{"compound": "SrMg₂As₂", "space_group": "P3̄m1, trigonal", "system": "substitutional N impurity at the As site", "method": "ML-HSE06", "remark": "further charges may be stable", "transition level above valence band (0/-1) [eV]": 2.0}
{"compound": "MgSnAsP", "space_group": "I2₁2₁2₁, orthorhombic", "system": "As vacancy", "method": "ML-HSE06", "remark": "further charges may be stable", "transition level above valence band (0/-1) [eV]": 0.9}
{"compound": "silver aluminum selenide", "space_group": "I4̄2d, tetragonal", "system": "antisite Se on the Al sublattice", "method": "ML-HSE06", "remark": "further charges may be stable", "transition level above valence band (0/-1) [eV]": 1.1}
{"compound": "Sn3GeO8", "space_group": "Immm", "system": "N on O's site", "method": "ML-HSE06", "remark": "further charges may be stable", "transition level above valence band (0/-1) [eV]": 2.4}